Estimates, from a fitted model

Columns: ML-estimated volume per atom [Å³]; ML-estimated highest optical phonon frequency [cm⁻¹]; ML-estimated thermal conductivity [W/(m K)]; ML-estimated characteristic Debye temperature [kelvin]; ML-estimated bulk modulus K [GPa]
Cs3V3Si2O13 16.70, 1096, 1.61, 339, 42.8
Hf5ZnH6N8 9.86, 2080, 3.06, 405, 140
SrSCO5 13.22, 1552, 1.89, 358, 49.1
C7H5I2O2Nb 15.30, 3351, 2.33, 196, 11.9
NiH3Sr5N2ClO2 16.91, 1776, 1.47, 309, 52
Rb5HC2N4 21.7, 2672, 1.18, 178, 23.2
CoGe(GaO3)2 10.84, 817, 4.43, 522, 157
Sr3Fe4SnF21 13.62, 645, 1.63, 329, 49.1